Estimated by a model fitted to DFT

Q: What does ML-r2SCAN give for Br interstitial with charge -1 in SnO2 (P42/mnm) (rutile)?
A: The migration energy is 0.34 eV.

Q: What does ML-predicted HSE06 give for C in place of one Si atom next to a K atom occupying a Si site in alpha-quartz SiO2 (remark: shallow levels aren't counted)?
A: The +2/+1 ionization level above the VBM is 0.32 eV.